Estimated by a model fitted to DFT

According to estimated r2SCAN+rVV10, cubic strontium telluride (100) covered by trirutile-type magnesium tantalate (100) has a work of separation of 0.83 J/m^2.
According to estimated r2SCAN+rVV10, orthorhombic AlInN$_2$(010) [wurtzite (10-10)] covered by tetragonal iron platinum (001) (remark: this method failed a lab check: work of separation) has a work of separation of 2.73 J/m^2.